Output of a DFT surrogate for known or invented materials (not simulated directly):

rhombohedral SrZrF6 (space group R-3m)
functional: ML-r2SCAN + spin-orbit coupling
SOC-corrected r2SCAN band gap: 7.04 eV

rhombohedral BiY(BO3)2 (space group R-3)
functional: ML-r2SCAN + spin-orbit coupling
SOC-corrected r2SCAN band gap: 3.57 eV

CsMgGaAs2 (space group C2/m)
functional: ML-r2SCAN + spin-orbit coupling
SOC-corrected r2SCAN band gap: 0.91 eV

orthorhombic Rb2CuBr3Cl (space group Amm2)
functional: ML-r2SCAN + spin-orbit coupling
SOC-corrected r2SCAN band gap: 0.84 eV

trigonal BaZrTeO6 (space group P312)
functional: ML-r2SCAN + spin-orbit coupling
SOC-corrected r2SCAN band gap: 3.35 eV

Na3SbO(VO4)2 (space group P212121)
functional: ML-r2SCAN + spin-orbit coupling
SOC-corrected r2SCAN band gap: 3.28 eV

monoclinic Sr2HfS4 (space group P21/m)
functional: ML-r2SCAN + spin-orbit coupling
SOC-corrected r2SCAN band gap: 2.90 eV

orthorhombic LiSrBiS3 (space group Pnma)
functional: ML-r2SCAN + spin-orbit coupling
SOC-corrected r2SCAN band gap: 1.27 eV

triclinic C14H32N2O8P2 (space group P-1)
functional: ML-r2SCAN + spin-orbit coupling
SOC-corrected r2SCAN band gap: 5.22 eV

monoclinic Be2Cr5B3O14 (space group P21)
functional: ML-r2SCAN + spin-orbit coupling
SOC-corrected r2SCAN band gap: 2.33 eV

orthorhombic ZnMoAs2 (space group Imm2)
functional: ML-r2SCAN + spin-orbit coupling
SOC-corrected r2SCAN band gap: 0.16 eV

Mg4Fe4CuO11 (space group Pmm2)
functional: ML-r2SCAN + spin-orbit coupling
SOC-corrected r2SCAN band gap: 0.75 eV